At the ML-HSE06 level, Hf3Mn2Ga6 in Pmmn shows an estimated VBM–CBM gap of 0.00 eV. According to ML-HSE06, K2PtIn2O6 in C2/m has an estimated VBM–CBM gap of 3.75 eV. According to ML-HSE06, Zn(IO3)2 in P21 has an estimated VBM–CBM gap of 4.86 eV. According to ML-HSE06, Ca1 Ni7 O64 Zn56 in Cm, monoclinic has an estimated VBM–CBM gap of 2.16 eV. According to ML-HSE06, Cr1 Li2 O7 P2 in P21, monoclinic has an estimated VBM–CBM gap of 4.20 eV. According to ML-GW (G0W0 from r2SCAN), Ca1 In6 Mo2 O19 Te1 in P63mc, hexagonal has an estimated VBM–CBM gap of 3.98 eV. According to ML-HSE06, GeS in I4/m has an estimated VBM–CBM gap of 1.70 eV. According to ML-HSE06, Cs6Mn3Sb4Te6S6 in Cc has an estimated VBM–CBM gap of 1.63 eV.